At the ML-r2SCAN+rVV10 level, amorphous Hf29Cr25Ni26La20 oxide (remark: a learned potential made the glass) shows a density ρ of 6.77 g/cc.